Approximate values: calculated results with some random noise added.

Entry for manganese substituted for gallium or indium at the interface between In<sub>0.5</sub>Ga<sub>0.5</sub>As and the InP(001) substrate (incorporated dose: 1.43x10^14 at/cm2): approximate DFT (r2SCAN) energy with respect to the main interfacial site when replacing indium in the first atomic layer of InP = 0.0 eV.
As for a solid solution of iridium in tantalum at a temperature of 550 K, the grain-boundary segregation free energy ΔG<sub>seg</sub> with approximate DFT (r2SCAN) comes out at -0.24 eV.
If you need the lowest energy found relative to the nearest-neighbour configuration for defects 4.52 Å apart in charge state +1 for the silicon-nitrogen pair (Si<sub>Ga</sub>–N<sub>P</sub>) in cubic gallium phosphide, approximate DFT (r2SCAN) gives 0.05 eV.
Entry for F migration by the interstitial mechanism in LiTaO3 (R3c, rhombohedral, charge -1): approximate DFT (r2SCAN) migration energy (E<sub>m</sub>) for three-dimensional transport = 0.46 eV.
For the magnesium-hafnium pair (Mg<sub>Ga</sub>–Hf<sub>Ga</sub>) in β-gallium oxide (C2/m), we find the approximate hybrid DFT (HSE06) binding energy of the complex (neutral defects, energy cost of separating the pair) to be 4.26 eV.
The approximate DFT (r2SCAN) prediction for the 3D migration energy E<sub>m</sub> (upper bound) of the lanthanum–vacancy pair moving on the aluminum sublattice in θ-alumina (3- charge state) (remark: The r2SCAN search in the smaller supercell gave a path whose top lies 0.3 eV above this path's highest saddle in that same cell) is 2.91 eV.
Result for Zn on Si's site next to interstitial Fe in diamond cubic Si (Fd-3m), approximate hybrid DFT (HSE06) level, binding energy of the complex (neutral defects, energy cost of separating the pair): about 1.6 eV.
The value we adopt for the approximate hybrid DFT (HSE06) binding energy of the complex (Fermi energy at the valence band edge, energy cost of separating the pair) of the zinc-zinc pair (Zn<sub>Ga</sub>–Zn<sub>Ga</sub>) in IGZO (P2/m, long-range-ordered alloy) is about 0.22 eV.
